Machine-learning estimates, not calculations

Compound & Space group & Case & Functional & Remark & Result \\
\hline
zinc-blende AlAs & F-43m & Ti-on-Al substitution in the first coordination shell of a single Li interstitial & ML-predicted HSE06 & - & binding energy (positive if they attract) (Ti_Al(+1) + Li_i(+1) → Ti_Al–Li_i(+2)) -0.27 eV \\
w-AlN & - & Ta-on-Al substitution and Mg at a site normally held by Al side by side & estimated HSE06 & shallow levels aren't counted & 0/-1 ionization level above the VBM 4.91 eV \\
hexagonal GaN & - & Ni at an interstitial site as a nearest neighbour of a single F interstitial & ML-HSE06 & - & fixed-charge binding energy for F_i(-1) + Ni_i(+2) → F_i–Ni_i(+1) 1.38 eV \\
diamond cubic Si & Fd-3m & interstitial H paired with an extra, interstitial Mn atom & surrogate HSE06 & shallow levels aren't counted & +1/0 charge-state transition energy above the VBM 0.67 eV \\
cubic InP & F-43m & C substituting for P paired with Fe replacing an In atom & estimated HSE06 & - & binding energy for all-neutral constituents 0.22 eV \\
4H-SiC & P63mc & nearest-neighbour configuration of a single S atom replacing C and the Cl_C substitutional defect & ML-estimated HSE06 & - & complex binding energy for total charge -1 0.51 eV \\
MgO & Fm-3m & K_i interstitial beside substitutional carbon on the magnesium sublattice & estimated HSE06 & - & defect-pair binding energy for C_Mg(-3) + K_i(+1) → C_Mg–K_i(-2) 2.49 eV \\
θ-Al2O3 & - & 1NN complex of an extra C atom between lattice sites with Na occupying one Al site & ML-estimated HSE06 & shallow levels aren't counted & transition level above valence band (0/-1) 3.18 eV \\
LiTaO3 & R3c & vanadium migration by the interstitial mechanism, rhombohedral, charge +2 & ML-predicted HSE06 & - & migration barrier 2.32 eV \\
zinc-blende CdTe & F-43m & Ni_Cd-V_Cd pair & ML-predicted HSE06 & shallow levels aren't counted & 0/-2 charge-state transition energy above the VBM 0.59 eV \\
BN & F-43m & first-neighbour pair formed by substitutional Zn on the B site and Zn substituting for B & estimated HSE06 & - & Fermi-level-dependent binding energy at the valence band's top 0.4 eV \\
hexagonal La2O3 & P-3m1 & Ge_La-W_La pair & estimated HSE06 & shallow levels aren't counted & E(+2/0) − E_VBM 3.26 eV \\
HfZrO4 & Pc & Te occupying one O site directly beside the H interstitial, an ordered alloy & surrogate HSE06 & - & binding energy of the complex formed via Te_O(+2) + H_i(+1) → Te_O–H_i(+3) 0.09 eV \\
bixbyite In2O3 & - & nearest-neighbour pair of interstitial N and substitutional Be on the In site & ML-HSE06 & shallow levels aren't counted & transition level above valence band (+2/+1) 1.16 eV \\
InGaZnO4 & P2/m & Re occupying one Ga site as a nearest neighbour of Mg at a site normally held by Ga, an ordered alloy & ML-estimated HSE06 & shallow levels aren't counted & +3/+2 thermodynamic level (from VBM) 1.57 eV \\
BAs & F-43m & Ta interstitial in the +1 charge state, zinc-blende & estimated HSE06 & - & rate-limiting migration barrier 2.76 eV \\